| Compound | Theory | Remark | Dens. [g/cc] |
|---|---|---|---|
| amorphous Au93Hf7 oxide | ML-r2SCAN+rVV10 | a learned potential made the glass | 8.98 |
| amorphous HfO2-Al2O3-SiO2 (22.7 mol% Al2O3 and 20.9 mol% SiO2, balance HfO2) | ML-r2SCAN+rVV10 | a learned potential made the glass | 6.24 |
| amorphous Hf38Zr34Al28 oxide | ML-r2SCAN+rVV10 | a learned potential made the glass | 6.63 |
| amorphous TiO2/Al2O3-doped HfO2 (11.8 mol% TiO2 and 7 mol% Al2O3) | ML-r2SCAN+rVV10 | a learned potential made the glass | 8.33 |